crystal; space group; system; method; remark; result
Cd5SeS4; I-4m2; S vacancy; ML-r2SCAN with HSE06 band edges; further charges may be stable; trap level Et − Ev (-1/0) 2.19 eV
Ru5Mo2Y3O10; C2/m; -; ML-r2SCAN meta-GGA; -; G-modulus 73 GPa
CoBa2SbO6; P4mm; -; ML-r2SCAN+U; -; formation energy per atom -2.26 eV/atom
Ba2AgSb; Fm-3m; W on Sb's site; ML-HSE06 hybrid DFT; further charges may be stable; trap level Et − Ev (0/+1) 0.18 eV
HfFeMnN3; Pc; N_Mn–Mn_N double antisite, charge: 0; ML-r2SCAN meta-GGA; -; total energy change on exchanging the positions of two nearby atoms 5.36 eV
PdCu3 on c-BN(001); -; -; ML-r2SCAN meta-GGA; -; areal energy density of the interface 4.68 J/m²
Sr3As4O12Cl2 (0001); P-3; from the bulk band edges; ML-HSE06 hybrid DFT; -; ionization energy 8.81 eV
HfRh in contact with InAs (100); -; -; ML-r2SCAN with HSE06 band edges; this method failed a lab check; Schottky barrier height for electrons -0.45 eV
Al2MgO4; Fd-3m; N_O, at the defect's most favorable μ limit; ML-r2SCAN with HSE06 band edges; further charges may be stable; E_form (EF at midgap) 2.05 eV
Ra4OF6; P4_2/nmc; -; ML-r2SCAN meta-GGA; -; high-frequency dielectric constant 2.50
HfSc4N5; C2/m; -; ML-r2SCAN meta-GGA; -; ħω_p (r²SCAN) 4.45 eV
AlSn/HfSiO4 interface; -; -; ML-r2SCAN meta-GGA; a learned potential made the glass; work of adhesion Wad for rigid separation 0.71 J/m²
Rh(111) on ThO2(111) (fluorite structure); -; -; ML-r2SCAN+rVV10 with HSE06 band edges; -; Schottky barrier height for electrons 2.88 eV
Cd2K2Te2S; C2/m; temp. 300 K; ML-r2SCAN+rVV10; -; lattice thermal conductivity κ_pure of isotopically pure material 0.80 W/mK
TiSrO3; P6_3/mmc; -; ML-r2SCAN meta-GGA; -; ion-clamped dielectric constant (r²SCAN) 5.18
ScCa4S5 (001); I4/mmm; -; ML-r2SCAN meta-GGA; -; workfunction 2.26 eV
Cu8TeS4; Cm; -; ML-r2SCAN meta-GGA; -; plasma frequency 2.25 eV
film of ZrSiO4 (110) (I4_1/amd) on BaSrTi2O6 (100) (I4mm) [perovskite (110)]; -; -; ML-r2SCAN+rVV10 with HSE06 band edges; -; valence band step from BaSrTi2O6 to ZrSiO4 -0.56 eV
Mn; I-43m; Zn in dilute solid solution; ML-r2SCAN meta-GGA; -; solution energy referenced to the solute's elemental chemical potential -0.31 eV
β-Al1.25In0.25Ga0.5O3/β-Al1.5In0.5O3 on β-Al0.25Ga1.75O3(010); -; -; an ML model of a dielectric-dependent hybrid with spin–orbit coupling; this method failed a lab check; valence band step from β-Al1.5In0.5O3 to β-Al1.25In0.25Ga0.5O3 0.09 eV
Be0.2Hf0.8O2/4H-SiC insulator-semiconductor interface; -; -; ML-r2SCAN with hybrid band edges; "a learned potential made the glass; this method failed a lab check"; conduction band step from 4H-SiC to Hf0.8Be0.2O2 1.03 eV
amorphous tin-antimony-tellurium (5 at.% Sn, 17 at.% Sb and 78 at.% Te); -; -; ML-r2SCAN with HSE06's shift; "a learned potential made the glass; this method failed a lab check"; predicted Tauc gap 0.42 eV
amorphous La14.8Hf14.5Zr4.7Sc2.2O63.8; -; -; ML-r2SCAN+rVV10; a learned potential made the glass; E-modulus 110 GPa
NbAg3O2S2; Cmm2; V_O; ML-r2SCAN+rVV10 with HSE06 band edges; further charges may be stable; trap level Et − Ev (-1/0) 1.95 eV
Pd4PSi3; P21/m; P and Si on each other's sites, charge: 0; ML-r2SCAN meta-GGA; -; total energy change on exchanging the positions of two nearby atoms 0.44 eV
amorphous cobalt-niobium-scandium (70 at.% Co, 17 at.% Nb and 13 at.% Sc); -; -; ML-r2SCAN meta-GGA; a learned potential made the glass; mass density 7.80 g/cm^3
InSn2Bi; Pmmn; -; ML-r2SCAN meta-GGA; -; bulk modulus B 49.1 GPa
AuPd4Ir2Zn2; F-43m; -; ML-r2SCAN meta-GGA; -; formation energy per atom -0.11 eV/atom
AgPdBa5; P2_1/m; -; ML-r2SCAN meta-GGA; -; αV/3 at 300 K 17.8 10⁻⁶/K
DyLiSe2; P212121; -; ML-r2SCAN meta-GGA; 4f levels left out; predicted band gap 2.17 eV
ScCu on InP(110); -; -; ML-r2SCAN with HSE06 band edges; this method failed a lab check; Schottky barrier height for electrons 0.15 eV
GaN0.14O1.29/Ga2AsP insulator-semiconductor interface; -; -; ML-r2SCAN with hybrid band edges; "a learned potential made the glass; this method failed a lab check"; conduction band step from Ga2AsP to Ga1O1.29N0.14 -0.53 eV